Rough figures, taken from calculations and perturbed at random

approximate r2SCAN meta-GGA run on hexagonal boron nitride in P6_3/mmc, C interstitial migration, charge state -2 finished: E_m in the (0 0 1) plane = 0.96 eV
approximate r2SCAN meta-GGA run on bixbyite yttria in Ia-3, Ni interstitial migration, charge state +2, unpaired electrons: 2 finished: energy barrier for three-dimensional migration = 1.78 eV